formula & method & remark & valence offset (film less substrate) [eV] \\
\hline
trigonal Pd$_3$P$_2$S$_8$(0001) with a trigonal Ge$_2$As$_2$Te$_5$(0001) overlayer & ML-r2SCAN+rVV10 with HSE06 band edges & - & 2.1 \\
tetragonal CuInS$_2$(101) with a rhombohedral KNdTe$_2$(10-14) overlayer & ML-r2SCAN+rVV10 with HSE06 band edges & 4f levels left out & 0.2 \\
cubic Ge(110) with a cubic KMgF$_3$(100) overlayer & ML-r2SCAN+rVV10 with HSE06 band edges & - & -4.9 \\
cubic SrTiO$_3$(100) with a cubic CeO$_2$(111) overlayer & ML-r2SCAN+rVV10 with HSE06 band edges & - & -0.4 \\
rhombohedral GaF$_3$(01-12) with an orthorhombic MoO$_3$(100) overlayer & ML-r2SCAN+rVV10 with HSE06 band edges & - & 3.2 \\
hexagonal CdSe(0001)B with a hexagonal CrSi$_2$(10-10) overlayer, fit 2 & ML-r2SCAN+rVV10 with HSE06 band edges & - & 1.1 \\
trigonal BaZnO$_2$(01-12) with a monoclinic Y$_2$MoO$_6$(010) overlayer & ML-r2SCAN+rVV10 with HSE06 band edges & - & -0.6 \\
cubic Tl2PtCl6 (111) with a rhombohedral Bi2Se3 (0001) overlayer & ML-r2SCAN+rVV10 with HSE06 band edges & - & 1.5 \\
R-3m CuAlO2(01-12) on P-3m1 CaCd2P2(0001) & ML-r2SCAN+rVV10 with HSE06 band edges & - & -1.6 \\
Fm-3m NaCl(100) on I-43m Sr4Ga6O13(100) & ML-r2SCAN+rVV10 with HSE06 band edges & - & -0.8 \\
P21/m Zn3Mo2O9(10-2) on I23 Bi12GeO20(100), fit 2 & ML-r2SCAN+rVV10 with HSE06 band edges & - & -0.5 \\
orthorhombic Sr$_2$In$_2$O$_5$(100) with a cubic SrO(100) overlayer & ML-r2SCAN+rVV10 with HSE06 band edges & - & -1.1 \\